| formula | space group | theory | formation energy [eV per atom] |
|---|---|---|---|
| Ag₅LaAs₂ | No. 71 | ML-r²SCAN | -0.33 |
| Ba₅SbO₄ | No. 87 | ML-r²SCAN | -2.39 |
| BiAgFr₂Br₆ | No. 225 | ML-r2SCAN+rVV10 | -1.29 |
| Co₅CrZnAl₆ | No. 12 | ML-r²SCAN | -0.31 |